Estimates, from a fitted model

For each compound: ML-estimated band gap [electron volts]; ML-estimated thermal conductivity [W/(m K)]; ML-estimated modulus of compression [GPa]
Cs₂LiHf₀.₁IrC₅.₉N₆, 5.74 1.69 27.1
NiSbO₃, 2.40 5.0 137
Ca2AlSbO6, 4.74 4.27 177
BaLaAgO₃ (barium lanthanum silver oxide), 3.31 1.52 77
Sn₀.₉₃Ti₀.₀₇O₃ (tin titanium oxide), 3.36 6.5 88
Nb₆VAs₃O₂₅, 3.16 2.51 85
La3FeGeS7, 1.61 1.25 62
Pr2CuPbO6, 1.31 2.08 134
Cs₂Nb₀.₁₅V₀.₈₅AgS₄, 1.80 0.66 18.6
NdAsO₃, 3.58 2.27 108
Li₁₄Fe₄O₁₃ (lithium iron oxide), 3.00 6.2 82
Ga₂Se₀.₁₉Te₂.₈₁, 1.14 1.55 33.0
NbS0.2225O0.6675N, 1.78 6.5 252
Nd₃O₄ (neodymium oxide), 4.20 3.24 136
Li2Si0.08Ge0.92TeO6, 4.71 3.98 92
Sn₂P₂W₂O₁₅, 3.92 3.78 76
CuAl₀.₁Ga₀.₉Te₂ (copper aluminum gallium telluride), 1.35 4.62 52
Rb₂LaI₅ (rubidium lanthanum iodide), 3.77 0.486 12.1
In₀.₀₆Ga₁.₄₆B₀.₄₈Br₀.₀₉O₂.₉₁, 4.83 3.18 150
K₃Al₂Sn₆P₁₁ (potassium aluminum tin phosphide), 1.56 1.93 43.0
AlP₀.₂₂As₀.₇₈, 2.13 26.9 78
Al2Ag2Bi2S3F8, 2.53 0.83 52
In₀.₆₂Ga₀.₃₈As (indium gallium arsenide) (No. 216), 0.64 8.7 64
LaZn₀.₈Ca₀.₂PO, 1.66 2.08 85